Estimated by a model fitted to DFT

Calculations on C2/m Ni3Sn4(001) on Cmcm Pd3Te2(010) with estimated r²SCAN+rVV10 yield a work of interfacial separation of 2.01 J/m^2.

Calculations on HfSi(110) [Pnma] covered by Ta2AlC(0001) [P6_3/mmc] with estimated r²SCAN+rVV10 yield a work of interfacial separation of 4.03 J/m^2.

With estimated r²SCAN+rVV10, we obtain for Be2C(111) [Fm-3m] covered by 4H SiC(0001)A a work of interfacial separation of 3.62 J/m^2.

Calculations on MoSe2(0001) [P6_3/mmc] covered by Ga(100) [Cmce] with estimated r²SCAN+rVV10 (remark: this method failed a lab check: work of separation) yield a work of interfacial separation of 0.43 J/m^2.

Calculations on CoSi2(111) [Fm-3m] covered by SrHg(111) [Pm-3m] with estimated r²SCAN+rVV10 yield a work of interfacial separation of 1.76 J/m^2.

Calculations on Im-3m Fe(110) on I4/mmm HfH2(101) with estimated r²SCAN+rVV10 yield a work of interfacial separation of 3.46 J/m^2.

With estimated r²SCAN+rVV10, we obtain for Ag(001) on KCl(001) (rock salt structure) (remark: this method failed a lab check: a work of adhesion's change between two substrates) a work of separation (WoS) of 0.36 J/m^2.

With estimated r²SCAN+rVV10, we obtain for Pm-3m HoMg(100) on Fm-3m LiF(100) (remark: this method failed a lab check: work of separation) a work of interfacial separation of 0.5 J/m^2.

Calculations on LaOS(201) [Cmce] covered by BaSnO3(100) [Pm-3m] with estimated r²SCAN+rVV10 yield a work of interfacial separation of 1.7 J/m^2.

With estimated r²SCAN+rVV10, we obtain for P63/mmc NiAs(10-10) on I4/mmm In(110) a work of interfacial separation of 1.43 J/m^2.

Calculations on ZrGe2(010) [Cmcm] covered by ThSe(100) [Fm-3m] with estimated r²SCAN+rVV10 yield a work of interfacial separation of 2.22 J/m^2.

Calculations on R-3m Y2C(0001) on Fm-3m Rb2TeCl6(111) with estimated r²SCAN+rVV10 (remark: this method failed a lab check: work of separation) yield a work of interfacial separation of 2.75 J/m^2.